Machine-learning estimates:

orthorhombic CaAgScTe3 in Pnma
functional: ML-r2SCAN+rVV10
ΔHf: -1.2 eV/atom

amorphous Hf69Al20Zn11 oxide
functional: ML-r2SCAN+rVV10
remark: a learned potential made the glass
density (d): 8.2 g/cm^3

tetragonal BaZnAsCl in P4/nmm, Ba monovacancy
functional: ML-HSE06
remark: further charges may be stable
(0/-) CTL above the VBM: 0.1 eV

In0.4375Ga0.5625As/AlP0.5Sb0.5 on GaAs(001)
functional: ML-HSE06 + spin-orbit coupling
remark: this method failed a lab check
CBO (AlP0.5Sb0.5 relative to In0.4375Ga0.5625As): 0.3 eV

cubic Zr3Ni in Pm-3n, single Ni ↔ Zr site swap, charge: 0
functional: ML-r²SCAN
site-exchange energy for two neighboring atoms: 1.3 eV

monoclinic Zr3TiMn3PbO12 in Cc
functional: ML-r2SCANh
high-frequency dielectric constant: 5.0

In0.8125Al0.1875As0.625P0.375/AlAs0.625Sb0.375 on InP(110)
functional: ML-HSE06 + spin-orbit coupling
remark: this method failed a lab check
VBO (In0.8125Al0.1875As0.625P0.375 relative to AlAs0.625Sb0.375): -0.1 eV

tellurium in cobalt at 500 K
functional: ML-r²SCAN
Gibbs free energy of grain boundary segregation: -0.9 eV

In0.6875Ga0.3125As/In0.125Ga0.875As, (001) orientation, at the in-plane lattice constant of In0.25Al0.75As
functional: ML-HSE06 + spin-orbit coupling
remark: this method failed a lab check
VBO (In0.6875Ga0.3125As relative to In0.125Ga0.875As): 0.1 eV

triclinic Ir6Pd2Rh8Cl3 in P-1, (001)-oriented surface
functional: ML-RPBE
H adsorption energy (RPBE): -0.2 eV

Ba4CeO6 in R-3c
functional: ML-HSE06
high-frequency dielectric constant: 3.9

tetragonal Lu2CuO4 in I4/mmm, (103)-oriented surface
functional: ML-r2SCAN+U+rVV10
surface energy γ: 1.5 J m⁻²

Ru (0001) on top of TiO2 (101) (anatase structure)
functional: ML-r2SCAN+rVV10 with HSE06 band edges
n-SBH: 0.3 eV

Cr (110) on top of Mo2N (001) (anti-anatase type)
functional: ML-r2SCAN+rVV10
remark: this method failed a lab check
W_sep: 3.8 J m⁻²

tetragonal RbTl2P21 in P42/mnm
functional: ML-r2SCAN and r2SCAN+rVV10
εs: 11

rhombohedral SrCa2WO6 in R3, calculated at 300 K
functional: ML-r²SCAN
isotopically pure lattice thermal conductivity: 4 W m-1 K-1

AuIn2 (111)/1L-InSe junction
functional: ML-r2SCAN+rVV10 with HSE06 band edges
remark: this method failed a lab check
n-SBH: 0.2 eV

K6MgS4 in P63mc
functional: ML-r2SCAN+rVV10
ΔHf: -1.4 eV/atom

MgLa on top of AlGaN2 (0001)
functional: ML-r²SCAN
interfacial energy γ: 0.0 J m⁻²

Rb10Ca2La3Br3F2 in P-1
functional: ML-r2SCANh
remark: without LO-TO splitting
ω_max(Γ): 251 cm-1

orthorhombic Lu3Pd5 in Cmcm, (111)-oriented surface
functional: ML-r2SCAN+rVV10
vacuum work function: 3.8 eV

amorphous Hf61Mo34Al5 oxide
functional: ML-r2SCAN+rVV10
remark: a learned potential made the glass
formation energy per atom (E_form): -3.1 eV/atom

amorphous In56Zn29Ga15 oxide
functional: ML-r2SCAN+rVV10
remark: a learned potential made the glass
formation energy per atom (E_form): -1.7 eV/atom

tetragonal MgNbMoO6 in P42nm, calculated at 300 K
functional: ML-r2SCAN+U
isotopically pure lattice thermal conductivity: 5 W m-1 K-1

amorphous Ge20Si32Se4Te24S20
functional: ML-HSE06
remark: a learned potential made the glass
estimated Eg excluding tail states: 1.8 eV

CaMo2S5 in I4/mcm
functional: ML-r2SCAN+rVV10
bulk elastic modulus: 52 GPa

orthorhombic CrGeS4 in Cmmm
functional: ML-r²SCAN
ΔHf: -0.5 eV/atom

non-crystalline zirconium-nickel-strontium-silicon (39 at.% Zr, 27 at.% Ni, 8 at.% Sr and 26 at.% Si)
functional: ML-r²SCAN
remark: a learned potential made the glass; the modulus is about 15% above a fully relaxed glass's
Young's modulus: 96 GPa

crystalline MoWC2 gate electrode on amorphous HfO2, interfacial oxygen 4.5 nm⁻²
functional: ML-r²SCAN
remark: a learned potential made the glass
work of adhesion Wad for rigid separation: 3.0 J m⁻²

monoclinic MgZn2Te3 in Cc, H in an interstitial position, under the most favorable growth conditions for the defect
functional: ML-r2SCAN+rVV10 with HSE06 band edges
remark: further charges may be stable
ΔHf (EF = E_VBM + Eg/2): 1.9 eV

ScNiGa2 on Ga2AsSb(001)
functional: ML-r²SCAN
interfacial energy γ: 0.6 J m⁻²

orthorhombic Ca3Pd5Al6 in Pmmn, (110)-oriented surface
functional: ML-RPBE
H adsorption energy (RPBE): -0.3 eV